These calculated values have been blurred a little, so none is exact

4H-CSi, silicon-site vanadium next to silicon-site beryllium by approximate HSE06 => binding energy for (Be_Si–vanadium_Si)^0 from Be_Si^- + vanadium_Si^+ (positive = bound) 0.78 eV